Calculated results with some random noise added

Crystal	Space group	Case	Method	Remark	Result
HfSiO4	I41/amd	mobile interstitial Pt with charge 0, zircon-type	approximate r2SCAN	-	activation energy for migration (along [0 0 1]) 1.15 eV
Ge	Fd-3m	nitrogen hopping via vacancies, diamond-cubic, on Ge's site, paired with a vacancy of Ge, charge -2, unpaired electrons: 1	approximate r2SCAN	The search reached its limit of time before it had tried every likely hop, so a lower path is likelier than usual; r2SCAN's barrier changed by +0.30 eV from the smaller supercell to the larger, so it may not be converged in the cell's size; At the lowest form or the saddle a carrier is only weakly bound, and spreads over much of the supercell	migration barrier (in all three dimensions) 1.77 eV
Cu2O	-	K atom at an interstitial site in charge state +1, cuprite	approximate HSE06	-	migration barrier (in all three dimensions) 0.58 eV
WS2	P63/mmc	interstitial Na diffusion, bulk 2H, charge +1	approximate r2SCAN	r2SCAN's barrier changed by -0.16 eV from the smaller supercell to the larger, so it may not be converged in the cell's size	diffusion barrier (within the (0 0 1) plane) 1.63 eV
GaAs	F-43m	Cr interstitial carrying total charge +1, zinc-blende, unpaired electrons: 5	approximate r2SCAN	-	migration barrier (in all three dimensions) 0.86 eV
InGaAs2	-	Ar_int in the 0 charge state, ordered zinc-blende	approximate r2SCAN	In r2SCAN, at the highest saddle, a mostly filled level lies 0.19 eV above the host's conduction edge, so with that method's gap the defect may not hold this charge there	long-range migration barrier (within the (0 0 1) plane) 0.87 eV
Si	Fd-3m	0 state of interstitial Pt atoms, diamond-cubic	approximate r2SCAN	-	hopping barrier for long-range diffusion (in all three dimensions) 0.19 eV
rock-salt ZrN	-	vacancy-mediated Ga_Zr (V_Zr partner)	approximate r2SCAN	The lowest form has the vacancy as far from the guest as the definition allows, so they may repel, and be kept together only by the definition	rate-limiting migration barrier (in all three dimensions) 3.1 eV